Estimated by a model fitted to DFT

4H-SiC, Zn<sub>Si</sub>-Mg<sub>Si</sub> by estimated HSE → binding energy (positive if they attract) (between neutral defects) 0.49 eV